crystal, method, remark, Young's modulus [GPa]
amorphous C70H30 at 2.646 g/cm³, ML-r2SCAN+rVV10, a learned potential made the glass, 478
"a-Ge:H (66 at.% H, ρ = 1.778 g/cm³)", ML-r2SCAN+rVV10, a learned potential made the glass, 43.3
"a-Si0.829N0.171:H (18 at.% H, ρ = 2.211 g/cm³)", ML-r2SCAN+rVV10, a learned potential made the glass, 101
amorphous Al75Hf12Y7Zr6 oxide, ML-r2SCAN+rVV10, a learned potential made the glass, 151
"a-Ag–P–C–H (7 at.% Ag, 79 at.% P, 6 at.% C and 8 at.% H, ρ = 2.488 g/cm³)", ML-r2SCAN+rVV10, a learned potential made the glass, 88
a-Lu0.4Zr0.33Al0.27Ox, ML-r2SCAN+rVV10, a learned potential made the glass, 131
amorphous Si65B18Ca9La8 oxide, ML-r2SCAN+rVV10, a learned potential made the glass, 57
"a-Mg–As–Se (43 at.% Mg, 19 at.% As and 38 at.% Se)", ML-r2SCAN+rVV10, a learned potential made the glass, 45.1
a-Zr0.41Ti0.28La0.18Al0.13Ox, ML-r2SCAN+rVV10, a learned potential made the glass, 120
"amorphous W–Ti–Al alloy (72 at.% W, 16 at.% Ti and 12 at.% Al)", ML-r2SCAN, a learned potential made the glass; the modulus is about 15% above a fully relaxed glass's, 191
a-As–Te (3 at.% As and 97 at.% Te), ML-r2SCAN+rVV10, a learned potential made the glass, 18.9
amorphous In–As alloy (94 at.% In and 6 at.% As), ML-r2SCAN+rVV10, a learned potential made the glass, 38.8
"a-Nb-Si-O-N (cation ratio Nb:Si = 64:36, N/(N+O) = 0.41)", ML-r2SCAN+rVV10, a learned potential made the glass, 120
a-Zn0.62Ge0.38Ox, ML-r2SCAN+rVV10, a learned potential made the glass, 81
amorphous Sb56Se34Te10, ML-r2SCAN+rVV10, a learned potential made the glass, 23.9
a-B0.63Ti0.37Ox, ML-r2SCAN+rVV10, a learned potential made the glass, 60
"a-Ta–Si–Sb–Se (8 at.% Ta, 27 at.% Si, 24 at.% Sb and 41 at.% Se)", ML-r2SCAN+rVV10, a learned potential made the glass, 27.8
a-La0.55W0.45Ox, ML-r2SCAN+rVV10, a learned potential made the glass, 56
a-Al0.65P0.18W0.1Si0.07Ox, ML-r2SCAN+rVV10, a learned potential made the glass, 94
"a-Sn–Ge–S (54 at.% Sn, 3 at.% Ge and 43 at.% S)", ML-r2SCAN+rVV10, a learned potential made the glass, 33.3
"a-Si-Al-Ca-O-N (cation ratio Si:Al:Ca = 61:20:19, N/(N+O) = 0.52)", ML-r2SCAN+rVV10, a learned potential made the glass, 144
amorphous Ni32La32Mg28Sr8 oxynitride with 12% N, ML-r2SCAN+rVV10, a learned potential made the glass, 85
amorphous Ge42Ga37Zn21 oxide, ML-r2SCAN+rVV10, a learned potential made the glass, 84
a-Hf–P (28 at.% Hf and 72 at.% P), ML-r2SCAN, a learned potential made the glass; the modulus is about 15% above a fully relaxed glass's, 94